Estimates from a network trained on simulations for materials that may not exist (not calculations).

[ML-HSE06+D3] SnNi₂SiP₄ (I-42m, no. 121): predicted electronic band gap = 0.00 eV
[ML-HSE06] Np₃ClO₈ (C2/m, no. 12): predicted electronic band gap = 1.96 eV